Gd2GaAsO7 (C2) was studied in ML-r²SCAN, with HSE06's ε∞, where its static dielectric constant ε_0 equals 15.1. In6MoO12 (R-3) was studied in ML-r2SCAN meta-GGA, where its static dielectric constant ε_0 equals 65.1. strontium scandate (SrSc2O4) (Cmcm) was studied in ML-PBE0, where its static dielectric constant ε_0 equals 21.0. ArThBiRh (R3) was studied in ML-r2SCAN meta-GGA, where its static dielectric constant ε_0 equals 24.7. AgIr2F11 (I4/mcm) was studied in ML-r2SCAN meta-GGA, where its static dielectric constant ε_0 equals 7.4. Within ML-r2SCAN meta-GGA, BeAl2SiSn2P18 (P1) is found to have a static dielectric constant ε_0 of 12.4. Within ML-r²SCAN+U+rVV10 and HSE06, Cs3W2Te9 (P63/mmc) is found to have a static dielectric constant ε_0 of 11.3. KNa4SbO5 (C2/m) was studied in ML-r2SCAN meta-GGA, where its static dielectric constant ε_0 equals 8.5. Within ML-r2SCAN meta-GGA, MnGeSO6 (P-31c) is found to have a static dielectric constant ε_0 of 10.6. K4MnCrSe6 (P2_1) was studied in ML-r²SCAN and r²SCAN+rVV10, where its static dielectric constant ε_0 equals 8.4. Within ML-r²SCAN+U and HSE06, RbCrW2O8 (P-3m1) is found to have a static dielectric constant ε_0 of 6.32. SrGa2O4 (P3m1) was studied in ML-r²SCANh, where its static dielectric constant ε_0 equals 10.5. Within ML-HSEsol, Lu2CdAu2S5 (P3m1) is found to have a static dielectric constant ε_0 of 9.4. ZnSiO3 (C2/c) was studied in ML-r2SCAN meta-GGA, where its static dielectric constant ε_0 equals 8.4. Within ML-r²SCAN and r²SCAN+rVV10, MgGa2TeS3 (P1) is found to have a static dielectric constant ε_0 of 8.5. SrCa2Y6O12 (P-1) was studied in ML-r2SCAN meta-GGA, where its static dielectric constant ε_0 equals 17.4.